Estimates only: a machine-learned model predicted what each named method would give, and no value below is a calculation or measurement. Some random noise has been added.

At the ML-estimated r2SCAN+rVV10 level, the relaxed work of separation (cost per unit area of detaching the film, with the impurity on the more favourable face) for a film of Pt(111) on rutile-type TiO₂(110) with 6.5e14 atoms/cm² of Al at the interface (remark: this method failed a lab check: a work of adhesion's change between two substrates) is 2.5 J m⁻².
According to ML-estimated HSE06, the incremental interstitial binding energy for Cr at an interstitial site bound to the vacancy-dopant cluster AsV in germanium (Ge) (remark: all defects neutral) equals 3.46 eV.
ML-estimated HSE06 | the Sn3InV cluster in α-germanium | total binding energy (fully separated minus clustered, neutral charge states throughout) | about 2.7 eV
Applied to interstitial F at the interface between Ti₃Sb and Si(100) (remark: an idealized interface), ML-estimated r2SCAN gives the bulk-to-interface transfer energy (dopant energy at the best interface site minus that in the semiconductor) as -1.63 eV.
The ML-estimated r2SCAN best-site segregation energy (interface minus semiconductor interior) for an interstitial vanadium atom at the interface of Sr on Si(111) (remark: an idealized interface) is -1.73 eV.
Within ML-estimated r2SCAN+rVV10, the relaxed work of separation for an interface holding 10.3 atoms/nm² of P between Cu₃Au(111) and tetragonal zirconia-type ZrO₂(101) (remark: this method failed a lab check: a work of adhesion's change between two substrates) comes to about 0.6 J m⁻².
With ML-estimated r2SCAN+rVV10, the relaxed film-substrate work of separation for Pt-ended PtCoO₂(0001) coated with Au(111), with Cl at a coverage of 0.43 ML at the boundary (remark: this method has passed no lab check, and failed one on pairs that react) is 0.4 J m⁻².
The work of separation after relaxation obtained with ML-estimated r2SCAN for Cu(001) deposited over Cl at 0.77 monolayer coverage on MgB₂(10-11) (remark: not checked against measurements) is about 1.0 J m⁻².
With ML-estimated HSE06, the association energy for neutral defects (energy cost of separating the pair) for platinum replacing titanium paired with rhenium replacing titanium (Pt_{Ti}–Re_{Ti}) in rutile (titania) is about 0.7 eV.
Modelling the Cu(001)/TiO2-ended BaTiO₃(001) junction incorporating 10.1 atoms/nm² of H (remark: not checked against measurements) with ML-estimated r2SCAN, one finds that the relaxed interfacial work of separation is 0.5 J m⁻².
Note on the Co(0001)/PtCoO₂(01-12) interface after the addition of Al at 1/3 monolayer coverage (remark: this method has passed no lab check, and failed one on pairs that react): relaxed separation energy per unit area with ML-estimated r2SCAN+rVV10 is about 2.2 J m⁻².
The predicted binding energy (positive if they attract) (between neutral defects) for a nearest-neighbor Mg_Al–Ta_Al pair in alpha-aluminum oxide, using ML-estimated HSE06, is about 6.82 eV.
The ML-estimated HSE06 number for the E_bind (neutral defects, positive = bound) of a defect pair of indium on the germanium site and platinum on the germanium site in zinc-blende SiGe (F-43m, #216, modeled as an ordered alloy) is 0.34 eV.
